Machine-learning estimates for materials that may not exist.

crystal & space group & functional & E_vac − EF [eV] \\
\hline
NiReO4 (0 1 0) surface & P2/c & ML-DFT (r2SCAN) & 4.8 \\
Sr6As3O (0 1 0) surface & Cmc21 & ML-DFT (r2SCAN) & 2.5 \\
Ti5AuIn2 (1 0 3) surface & I4/mmm & ML-DFT (r2SCAN) & 3.9 \\
Li2ZrSb2 (0001) surface & P-3m1 & ML-DFT (r2SCAN) & 3.0 \\